# Surrogate-model predictions for possibly hypothetical materials (not calculations)

Compound & Symmetry & Theory & C$_{13}$ [GPa] \\
\hline
Y2NiRhIn4 & Amm2 & ML-r2SCAN meta-GGA & 63 \\